1. Nb$_3$Ga$_2$ on GaAs(110): ML-r2SCAN with HSE06 band edges (remark: this method failed a lab check) electron barrier 0.50 eV
2. Rh$_3$Se$_8$ on In$_2$AsP(001): ML-r2SCAN with HSE06 band edges (remark: this method failed a lab check) electron barrier -0.04 eV
3. HfGa$_2$ on GaAs(110): ML-r2SCAN with HSE06 band edges (remark: this method failed a lab check) electron barrier 0.48 eV
4. CuAl$_2$ on InGaP$_2$(110): ML-r2SCAN with HSE06 band edges (remark: this method failed a lab check) electron barrier 0.80 eV
5. Ta$_2$Ni on Ge(001): ML-r2SCAN with HSE06 band edges (remark: this method failed a lab check) electron barrier 0.57 eV
6. NbPt$_2$ on ZnO(0001): ML-r2SCAN with HSE06 band edges (remark: this method failed a lab check) electron barrier -0.67 eV
7. ScB$_{12}$ on GaN(10$\bar{1}$0): ML-r2SCAN with HSE06 band edges (remark: this method failed a lab check) electron barrier 0.73 eV
8. CaAu5 on AlN(000-1): ML-r2SCAN with HSE06 band edges (remark: this method failed a lab check) electron barrier 2.54 eV
9. ScNi$_2$Ga on In$_2$AsP(001): ML-r2SCAN with HSE06 band edges (remark: this method failed a lab check) electron barrier -0.30 eV
10. SrGe on Ga$_2$AsSb(110): ML-r2SCAN with HSE06 band edges (remark: this method failed a lab check) electron barrier 0.03 eV
11. Nb$_3$Os on AlN(0001): ML-r2SCAN with HSE06 band edges (remark: this method failed a lab check) electron barrier 2.73 eV
12. VPd$_2$ on GaSb(110): ML-r2SCAN with HSE06 band edges (remark: this method failed a lab check) electron barrier 0.40 eV